Properties predicted by machine learning for known or invented materials:

Task: estimate the ML-r²SCAN result for Ag2Pd6Sb in P-62m.
Answer: visible light transmittance of a 10 nm film 27.7 %

Q: What does ML-r²SCAN give for Sr₂Ca₆Au in Fm-3m, No. 225?
A: The visible light transmittance of a 10 nm film is 58.7 %.

Q: What does ML-r²SCAN give for HfScMnCo in F-43m, No. 216?
A: The visible light transmittance of a 10 nm film is 32.8 %.

Task: estimate the ML-r²SCAN result for LaIrPdAl₂ in P4/nmm, No. 129.
Answer: visible light transmittance of a 10 nm film 28.4 %